{"formula": "HfFeSi3", "sg": "Pnma", "case": "(102) surface", "xc": "ML-RPBE", "adsorption energy of atomic oxygen at the GGA-RPBE level [eV]": -1.48}
{"formula": "Hf2Ti3BN4", "sg": "C2/m", "case": "(100) face", "xc": "an ML model of the study of adsorption in HSE06 (starting from r2SCAN's structures)", "HSE06-calculated hydrogen adsorption energy ΔE_H [eV]": -0.44}
{"formula": "Ta7Ni", "sg": "Im-3m", "case": "(110) face", "xc": "ML-RPBE", "adsorption energy of atomic hydrogen at the GGA-RPBE level [eV]": -0.85}
{"formula": "C40 TaGe2", "case": "(22-43) face", "xc": "an ML model of the study of adsorption in HSE06 (starting from r2SCAN's structures)", "HSE06-calculated oxygen adsorption energy ΔE_O [eV]": -1.07}
{"formula": "Ag2Al2Te3S", "sg": "C2", "case": "(101) face", "xc": "an ML model of the study of adsorption in HSE06 (starting from r2SCAN's structures)", "CH3 adsorption energy (HSE06) [eV]": 0.78}
{"formula": "ordered Sc2Hf0.5Zr0.5", "sg": "C2/c", "case": "(101) face", "xc": "ML-RPBE", "RPBE Ead(HCOO) [eV]": -3.73}
{"formula": "Na8Mn3Si3Ge2Ru5", "sg": "I4/mmm", "case": "(101) surface", "xc": "ML-r2SCAN", "F adsorption energy (r2SCAN) [eV]": -2.13}
{"formula": "SrPtZnGa2", "sg": "I-4m2", "case": "(100) face", "xc": "an ML model of the study of adsorption in HSE06+D4 (starting from r2SCAN's structures)", "HSE06-D4 Ead of H [eV]": -0.39}